Surrogate-model predictions

At the surrogate HSE06 level, the Li interstitial immediately neighbouring Fe substituting for Y in bixbyite Y2O3 shows a binding energy of the -2 complex of 0.97 eV.
According to ML-HSE06, Cd in place of one W atom paired with P replacing a W atom in 2H-WSe2 (space group P63/mmc) has an energy gain upon Cd_W(-2) + P_W(-1) → Cd_W–P_W(-3) of -0.41 eV.
According to surrogate HSE06, a complex of Zr occupying one Al site and interstitial Be at nearest-neighbour separation in 2H-AlN has a Fermi-level-dependent binding energy at mid-gap of -1 eV.
According to ML-estimated HSE06, the nearest-neighbour configuration of substitutional W on the Ti site and interstitial K in rutile TiO2 has a binding energy at E_F = mid-gap of 0.01 eV.